Calculated results with some random noise added

| compound | space group | case | method | remark | result |
|---|---|---|---|---|---|
| alpha-Al2O3 | No. 167 | Y_Al–Hf_Al | approximate HSE06 hybrid DFT | - | binding energy Eb (energy released on pairing) for neutral defects 0.27 eV |
| AlN | - | Hf_Al–C_N | approximate HSE06 hybrid DFT | - | binding energy Eb (energy released on pairing) for Fermi level in the middle of the gap 0.9 eV |
| monoclinic HfO2 | P21/c | La on Hf's site next to Sn on Hf's site | approximate HSE06 hybrid DFT | the host may rearrange around La_Hf(+2) | binding energy Eb (energy released on pairing) for La_Hf^{••} + Sn_Hf^{×} -> (La_Hf-Sn_Hf)^{••} 0.37 eV |
| diamond-cubic Ge | Fd-3m | S on Ge's site next to Si on Ge's site | approximate HSE06 hybrid DFT | - | binding energy Eb (energy released on pairing) for S_Ge^{••} + Si_Ge^{×} -> (S_Ge-Si_Ge)^{••} 0.03 eV |
| 4H-SiC | - | Sc_Si–F_C | approximate HSE06 hybrid DFT | - | binding energy Eb (energy released on pairing) for F_C^{•••} + Sc_Si′ -> (F_C-Sc_Si)^{••} 2.64 eV |
| ZnGaInO4 | No. 10 | V_In–Si_Ga, ordered mixed crystal | approximate HSE06 hybrid DFT | Si_Ga–v_In can rearrange into a lower defect | binding energy Eb (energy released on pairing) for Fermi level in the middle of the gap 1.17 eV |
| zinc-blende GaAs | F-43m | In on Ga's site next to O on As's site | approximate HSE06 hybrid DFT | - | binding energy Eb (energy released on pairing) for neutral defects 0.02 eV |
| HfSiO4 | No. 141 | Ti_Hf–B_Si | approximate HSE06 hybrid DFT | the host may rearrange around B_Si–Ti_Hf(+2) | binding energy Eb (energy released on pairing) for Fermi level at the valence band maximum 0.48 eV |